Note: every value here is a machine-learned estimate of the named method's result; none was calculated or measured. Some random noise has been added.

Entry for In(101) bonded to NbSi2(0001) (C40 structure) with N impurities at 8.8e14 cm⁻² in between (remark: not checked against measurements): surrogate r2SCAN relaxed separation work (lower of the values for leaving the impurity on the film or on the substrate) = 0.58 J/m2.
Surrogate r2SCAN | one W atom in an interstitial position at the Ge(111) face beneath a layer of NiSi (remark: an idealized interface) | dopant segregation energy | about -2.4 eV
The surrogate HSE06 prediction for the pair binding strength (energy by which the neutral pair lies below its separate neutral constituents) of a pair of adjacent defects in In0.5Ga0.5As, with In and Ga in alternate (001) planes (the real alloy is mostly random) comprising substitutional Sb on the In site and a vacancy on the Ga sublattice is about 1.9 eV.
The binding energy obtained with surrogate HSE06 for a complex of one Ni atom in an interstitial position and Au occupying one B site at nearest-neighbour separation in bulk hexagonal BN (remark: all defects neutral) is 5.03 eV.
If you need the segregation energy per dopant atom for Na at an interstitial site at the plane of contact between Ca (fcc) and Si(110) (remark: an idealized interface), surrogate r2SCAN gives -1.9 eV.
The attachment energy (one extra neutral interstitial joining a neutral cluster, positive if bound) obtained with surrogate HSE06 for interstitial H attached to a monovacancy with three S substituted in its first shell in germanium is 2.18 eV.
The value we adopt for the surrogate r2SCAN segregation energy (dopant energy at the best interface site minus that inside the semiconductor) of an extra Au atom between lattice sites at the buried interface of Sc3In-covered Si(110) (remark: an idealized interface) is -2.1 eV.
Estimated defect-defect binding energy for Y at a site normally held by Zr immediately neighbouring one Al atom in an interstitial position in ZrSiO4 (remark: all defects neutral) (surrogate HSE06): 6.89 eV.
With exchange and correlation described by surrogate r2SCAN, the segregation energy per dopant atom for the Pd2Si/SiGe(110) heterointerface hosting one Mg atom in place of a host Si atom (remark: an idealized interface) is about -2.3 eV.
The surrogate HSE06 result for the incremental binding energy (separate cluster and interstitial minus the combined complex, all neutral) of the Hf interstitial added to the Sb4V cluster in Si is 1.7 eV.
Within the surrogate r2SCAN approximation, the impurity-modified work of separation for a film of Cu(001) on ζ-Fe2N-type V2C(111) with an amount of B equivalent to 2/3 ML at the interface (remark: not checked against measurements) takes the value about 2.7 J/m2.
For a pair of adjacent defects in Si3N4 (P63/m) comprising Al on the Si sublattice and Cd occupying one Si site, the binding energy (neutral pair relative to its separate neutral parts, positive if bound) at the surrogate HSE06 level of theory is 0.65 eV.
Surrogate HSE06 puts the defect-pair binding energy (all species neutral, positive for attraction) for HfO2 (Pca21) with Bi on the O sublattice sitting right next to interstitial Zr at 3.72 eV.
